Properties predicted by machine learning for materials that may not exist

LaYZn3Si4Mo (space group I4/mmm) by ML-r²SCAN → interband part of Im ε(ω) at a photon energy of 0.75 eV 36.3
cubic Dy₄PbSb₃ (space group Pm3̄m, #221) by ML-r²SCAN → interband part of Im ε(ω) at a photon energy of 0.75 eV 18.0
monoclinic SrAuIn₂ (space group P2₁/m, #11) by ML-r²SCAN → interband part of Im ε(ω) at a photon energy of 0.75 eV 37.9
monoclinic Ti₃Pd₄As₄ (space group Pm, #6) by ML-r²SCAN → interband part of Im ε(ω) at a photon energy of 0.75 eV 34.2